BaPSe3 (2L)
functional: ML-r2SCAN+rVV10
remark: this method failed a lab check
work of separation: 0.25 J/m²